Surrogate-model predictions

ML-predicted r²SCAN+rVV10 predicts that Ag (001) bonded to Al2SiO5 (001) (andalusite structure) (remark: this method failed a lab check: a work of adhesion's change between two substrates) has an ideal work of separation (W_sep) of 0.7 J/m^2.
ML-predicted r²SCAN+rVV10 gives the Pd20Te7 (01-12) (R-3)/BaO (100) (Fm-3m) interface (remark: this method failed a lab check: work of separation) a separation work of 0.9 J/m^2.